Estimated by a model fitted to DFT

alpha-quartz SiO2, Ga atom occupying a Si site paired with Y on the Si site by ML-HSE06 => binding energy of the -1 complex 0.61 eV
HfZrO4 in Pc, missing Zr atom beside Zr substituting for O, an ordered alloy by surrogate HSE06 (remark: shallow levels aren't counted) => transition level below conduction band (-3/-4) 0.89 eV
monoclinic HfO2, calcium atom occupying a hafnium site paired with interstitial iron by ML-predicted HSE06 (remark: shallow levels aren't counted) => ε(+1/0) measured down from the conduction band edge 3.24 eV
Al2O3 in R-3c, O-site Se with an adjacent O vacancy, q = -2, corundum by ML-predicted HSE06 => migration barrier 5.2 eV
α-quartz GeO2, nearest-neighbour configuration of Ge on the O sublattice and one Be atom in place of a host Ge atom by estimated HSE06 (remark: shallow levels aren't counted) => position of the +4/+3 level above the VBM 0.62 eV
β-Ga2O3, one Mo atom in place of a host Ga atom next to Na on the Ga sublattice by ML-HSE06 => complex binding energy with E_F at the conduction band's bottom 0.11 eV
InGaZnO4 in P2/m, interstitial Be next to interstitial O, an ordered alloy by ML-estimated HSE06 (remark: shallow levels aren't counted) => transition level below conduction band (+2/0) 1.41 eV
SnO2 in P42/mnm, W in interstitial configuration with charge +2, rutile by surrogate r2SCAN => migration barrier 1.38 eV
zinc-blende InP, one Be atom in place of a host In atom next to a single Ga atom replacing P by surrogate HSE06 => binding energy (positive if they attract) (Be_In(-1) + Ga_P(+4) → Be_In–Ga_P(+3)) 1.99 eV
4H-SiC, In on Si's site next to a vacancy of Si by estimated HSE06 => binding energy in the neutral charge state 0.83 eV
zinc-blende GaAs in F-43m, nearest-neighbour configuration of the Si_Ga substitutional defect and one K atom in place of a host Ga atom by ML-estimated HSE06 => neutral binding energy 1.55 eV
zinc-blende GaSb, Se at a site normally held by Sb directly beside a single Ta atom replacing Ga by estimated HSE06 => energy gain upon Se_Sb(+1) + Ta_Ga(0) → Se_Sb–Ta_Ga(+1) 0.25 eV